formula, space group, method, imaginary part of the interband dielectric function at 5 eV
Ho3Cu4Si4, Immm, ML-r²SCAN, 10
Ni9Mo4Ru8, P-1, ML-r²SCAN, 8.3
Sr2Zn2Sn3, Cmcm, ML-r²SCAN, 5.0
La3Ir2Al4, I-4, ML-r²SCAN, 7.6
Ba2AuAs2, C2/m, ML-r²SCAN+rVV10, 6.9
YAuSb, P63/mmc, ML-r²SCAN, 7.9
MgZn12In21, P42/mnm, ML-r²SCAN, 1.3
Al2SiBPdAu, P3m1, ML-r²SCAN, 8.4
Zr5Si2As, I4/mcm, ML-r²SCAN, 11
AuMg9Pd2, I41/amd, ML-r²SCAN, 2.4
Pt4PdSn2Sb, I4/mmm, ML-r²SCAN, 7.9
YSc2Au4Sn, R-3m, ML-r²SCAN, 7.7
MgZn2Co2Ge3P2, R-3m, ML-r²SCAN, 12
La2Cu2Ga, Cmmm, ML-r²SCAN, 6.8
Sc4Ti3Ga2Rh12, P1, ML-r²SCAN, 12
HfZrRhNi, F-43m, ML-r²SCAN, 13
OsPtAg, R-3m, ML-r²SCAN, 6.2
Ba2InGe2, P4/mbm, ML-r²SCAN, 5.4
Hf20P3PtSe12S4, I-4m2, ML-r²SCAN+rVV10, 7.8
YInZn2Ge2, P-3m1, ML-r²SCAN, 6.4
Ba6MnNi5Pt12, Imm2, ML-r²SCAN, 6.1
W2ScHfN4, P2/m, ML-r²SCAN, 5.0
Y5Ru4Ca, P4/mmm, ML-r²SCAN, 7.9
Ti5CO2N2, R-3m, ML-r²SCAN, 5.9
Ga2Sn5Ge5Pt6, P1, ML-r²SCAN, 9
Co2NiIn, I-4m2, ML-r²SCAN, 7.1
Cd3SnPd2Au4, P3m1, ML-r²SCAN, 5.0
GaAl14Ge, Amm2, ML-r²SCAN, 1.1
Y2RuPt3W4, P-4m2, ML-r²SCAN, 11
Ta2V5W, I4/mmm, ML-r²SCAN, 15
YCu4Zn, F-43m, ML-r²SCAN, 7.1
Y3Rh2Ge7, Imma, ML-r²SCAN, 10